ML estimates for possibly hypothetical materials (not calculations)

ML-r2SCAN with HSE06 band edges run on N-terminated diamond (001)/EuSi2 interface (remark: this method failed a lab check) finished: Ec − EF at the interface = 3.12 eV
ML-optB86b-vdW run on PoTe3 [#164] finished: predicted band gap = 0.00 eV
ML-r2SCAN+rVV10 run on Ga2LaP3 [#7], (210) face finished: WF = 4.11 eV
ML-hybrid DFT (HSE06) run on NbCrYO7 [#2] finished: predicted band gap = 3.84 eV
an ML model of the study of a defect (r2SCAN, against HSE06's band edges) run on HfGaBiO5 [#15], titanium substituting for hafnium (remark: further charges may be stable) finished: energy of formation of the defect with the Fermi energy at the gap centre, in the growth limit that favours it = 0.60 eV
ML-HSE06 on a learned potential's paths run on Sr3YC2N4F5 [#8], vacancy-mediated strontium self-diffusion, ion charge: 2, path: the easiest finished: migration energy ΔEm = 0.88 eV
ML-DFT (r2SCAN) run on CoCuTh2O2Te2 [P-4m2], (102) surface finished: γ_surf = 0.71 J m-2
ML-r2SCAN+U run on sodium hexafluorobismuthate [#148] (remark: without LO-TO splitting) finished: top zone-centre optical mode = 567 cm-1